Estimates, from a fitted model

# room-temperature ML-estimated band gap for ordered Ba0.5Sr0.5Al2O4
value = '6.5 electronvolts'
# room-temperature ML-estimated band gap for Zn0.3Cu0.7O
value = '1.5 electronvolts'
# room-temperature ML-estimated band gap for Cs11Tl6AgCl30 (cesium thallium silver chloride)
value = '2.2 electronvolts'
# room-temperature ML-estimated volume per atom for Sm3GaS6 (samarium gallium sulfide) (Cmc21)
value = '22.5 Å³/atom'
# room-temperature ML-estimated bulk modulus K for Fe3V1.94P0.06O8
value = '85 gigapascals'
# room-temperature ML-estimated Young's modulus for Hf0.5Zr0.5Pt0.96 intermetallic
value = '150 GPa'
# room-temperature ML-estimated band gap for BaCdSiSe4
value = '3.0 electronvolts'
# room-temperature ML-estimated thermal conductivity for FeBiBr6
value = '1.7 W m⁻¹ K⁻¹'
# room-temperature ML-estimated Debye temperature Θ_D for Cu2GdPb
value = '210 K'
# room-temperature ML-estimated band gap for Rb5Hg2I4Br5
value = '3.6 electronvolts'
# room-temperature ML-estimated volume per atom for AsH3CO3F6
value = '11.74 Å³/atom'
# room-temperature ML-estimated thermal conductivity for K9BiTe6 (potassium bismuth telluride)
value = '0.8 W m⁻¹ K⁻¹'
# room-temperature ML-estimated band gap for Cd0.94Hg0.06Te (cadmium mercury telluride)
value = '1.5 electronvolts'
# room-temperature ML-estimated room-temperature resistivity for SmFe2Si2 (samarium iron silicide)
value = '173 μΩ cm'
# room-temperature ML-estimated band gap for Na2Ga2Ge0.98Si0.02Te6
value = '1.0 electronvolts'
# room-temperature ML-estimated direct gap for Cs2AgBiBr2.8I3.2
value = '2.09 eV'